# Properties predicted by machine learning for possibly hypothetical materials

[ML-r²SCAN] Ti₇InN₈(331) surface (space group #225): E_surf = 1.64 J/m²
[ML-r²SCAN] Rb2GaAg2Au (space group P1): ΔHf = -0.15 eV/atom